Properties predicted by machine learning for possibly hypothetical materials.

crystal; space group; system; functional; remark; (+/0) level relative to the valence band maximum [eV]
Na3Y4AgSe6S2; P2/m; Na on Y's site; ML-DD-RSH-CAM; further charges may be stable; 0.22
Be2Ge2As3P; C2; P vacancy; ML-HSE06 hybrid DFT; further charges may be stable; 0.38
germanium oxide; P42/mnm; antimony-for-germanium substitution; ML-HSE06 hybrid DFT; further charges may be stable; 3.79
barium azide; P21/m; oxygen-for-nitrogen substitution; ML-r2SCAN with HSE06 band edges; further charges may be stable; 1.96
Mg4CaO5; C2/m; O vacancy; ML-r2SCAN with HSE06 band edges; further charges may be stable; 3.94
cuprite (dicopper oxide); -; fluorine-for-oxygen substitution; ML-HSE06 hybrid DFT; further charges may be stable; 0.34
Sn2Ga4Zn2RaP16; I-42d; gallium vacancy; ML-HSE06 hybrid DFT; further charges may be stable; 0.57
Al2Ca3As4; C2/c; praseodymium-for-calcium substitution; ML-r2SCAN with HSE06 band edges; "further charges may be stable; 4f levels left out"; 1.47